At the ML-HSE06 + SOC level, the Si$_{0.125}$Ge$_{0.75}$Sn$_{0.125}$/Si$_{0.84375}$Ge$_{0.125}$Sn$_{0.03125}$ interface, coherently strained to (001)-oriented Ge shows a predicted energy gap of Si$_{0.125}$Ge$_{0.75}$Sn$_{0.125}$ of 0.6 eV. At the ML-HSE06 + SOC level, the InAs$_{1-x}$P$_x$ (x = 0.5)/In$_{0.875}$Ga$_{0.125}$As$_{0.3125}$P$_{0.6875}$ interface, coherently strained to (110)-oriented InP shows a predicted energy gap of InAs$_{0.5}$P$_{0.5}$ of 0.9 eV. At the ML-HSE06 + SOC level, the In$_x$Ga$_{1-x}$As (x = 0.0625)/GaP$_{1-x}$Sb$_x$ (x = 0.625) interface, coherently strained to (001)-oriented In$_{0.625}$Ga$_{0.375}$P shows a predicted energy gap of In$_{0.0625}$Ga$_{0.9375}$As of 1.1 eV. According to ML-HSE06 + SOC, In0.9375Al0.0625As0.6875Sb0.3125/In0.5Al0.0625Ga0.4375Sb on InAs(110) has a predicted energy gap of In$_{0.9375}$Al$_{0.0625}$As$_{0.6875}$Sb$_{0.3125}$ of 0.16 eV. According to ML-HSE06 + SOC, In0.375Al0.5Ga0.125N/GaN on In0.0625Ga0.9375N(0001) has a predicted energy gap of In$_{0.375}$Al$_{0.5}$Ga$_{0.125}$N of 2.6 eV. At the ML-HSE06 + SOC level, the Hg$_{0.5}$Zn$_{0.3125}$Mg$_{0.1875}$Te/CdTe interface, coherently strained to (001)-oriented CdTe shows a predicted energy gap of Hg$_{0.5}$Zn$_{0.3125}$Mg$_{0.1875}$Te of 0.7 eV. According to ML-HSE06 + SOC, Si0.75Ge0.25/Hg0.3125Zn0.6875S0.375Se0.625 on Si0.15625Ge0.84375(001) has a predicted energy gap of Si$_{0.75}$Ge$_{0.25}$ of 0.7 eV. According to ML-HSE06 + SOC, the Ge/AlAs$_{0.5}$P$_{0.4375}$Sb$_{0.0625}$ interface, coherently strained to (001)-oriented Si$_{0.75}$Ge$_{0.25}$ has a predicted energy gap of Ge of 0.6 eV.